Estimates, from a fitted model

Table. ML-estimated thermal conductivity [W/m·K].
P$_{1.6}$C$_{0.4}$HN$_{3}$ 8.4
Cs$_{2}$TaNaS$_{4}$ 0.70
In$_{2}$Te$_{3}$SI$_{10}$ 0.408
Zr3I2O11 2.23
IBiSBr$_{2}$ 0.428
Ta$_{4}$SiSb$_{4}$ 5.9
Ag3Tb3Sn4 12.9
Li2SiSe3 2.29